Estimates, from a fitted model

ML-estimated linear thermal expansion coefficient [ppm/°C]
Zr₂PdC, 7.8
Ti₃Si₀.₆₄Ge₀.₃₆C₂, 9.3
Co3Si2, 11.2
SbHGe₂ (No. 62), 13.3
CaPb(GeO3)2, 9.2
Ia-3 Lu1.99Yb0.01O3, 7.9
Sc₀.₁B₀.₉N (No. 186), 3.1
Cs₄Cr₉Se₉, 24.2
Cr₀.₁Eu₀.₉Te (No. 225), 14.3
Li₂PbS₃, 15.6
Ba2Ce3GeO10, 9.4
BiNdTeO6, 7.6
ZnH₈Se₀.₂₅S₀.₇₅O₈, 24.5
BiRuSe, 9.9
LiLaTe₂ (No. 122), 16.9
CsYb(WO₄)₂, 10.3
As3Li5Si, 19.0
Fe₁.₅Rh₀.₅ (No. 221), 10.1
Zr₀.₇Ti₀.₃B₁₂, 6.2
RbLa(MoO₄)₂ (No. 15), 13.0
Be₁.₄Ca₀.₆SiO₄, 7.6
Fe₂N₀.₅₄₀₆P₀.₀₉₅₄C₀.₂₀₄, 14.8
In1.96Sn0.04Cl3, 30.9
SrSiN, 12.0